Output of a DFT surrogate for possibly hypothetical materials (not simulated directly):

| crystal | method | unrelaxed separation energy per unit area [J/m2] |
|---|---|---|
| ML TiS₃ contacted by AuAl₂(111) | ML-r2SCAN+rVV10 | 1.7 |
| ML WS₂ contacted by Nb₂CS₂ | ML-r2SCAN+rVV10 | 0.3 |
| ML ZrS₂ contacted by ZrSiS | ML-r2SCAN+rVV10 | 0.3 |
| ML InSe contacted by HfTe₂ | ML-r2SCAN+rVV10 | 0.3 |
| ML SnSe₂ contacted by Au(100) | ML-r2SCAN+rVV10 | 1.0 |
| ML h-BN contacted by ZrC(100) | ML-r2SCAN+rVV10 | 0.4 |
| monolayer BiOBr on NiSi2(110) | ML-r2SCAN+rVV10 | 0.3 |
| ML MoS₂ contacted by ZrC(100) | ML-r2SCAN+rVV10 | 0.6 |
| monolayer SnS2 on Ga(010) | ML-r2SCAN+rVV10 | 5.7 |
| monolayer MoS2 on TaS2 | ML-r2SCAN+rVV10 | 0.3 |
| ML Bi₂Se₃ contacted by Au(100) | ML-r2SCAN+rVV10 | 0.8 |
| monolayer antimonene on Nb2CS2 | ML-r2SCAN+rVV10 | 0.3 |
| ML GaS contacted by TaC(100) | ML-r2SCAN+rVV10 | 0.7 |
| ML GaS contacted by CuZn(110) | ML-r2SCAN+rVV10 | 0.3 |
| ML GaTe contacted by RhTe₂ | ML-r2SCAN+rVV10 | 0.3 |
| monolayer PdS2 on IrO2(110) | ML-r2SCAN+rVV10 | 0.8 |